Rough figures, taken from calculations and perturbed at random

SnO (space group P4/nmm), interstitial Zr atoms, q = +2, tetragonal; approximate HSE06 (remark: In r2SCAN a form with the displaced host atom further from the guest, or the host further rearranged, lies up to 0.6 eV below the lowest compact form; The lowest form's or the saddle's largest moves, in the smaller cell and then in HSE06, add up to over 0.8 Å, so HSE06's value is less sure); migration barrier (within the (0 0 1) plane): 1.6 eV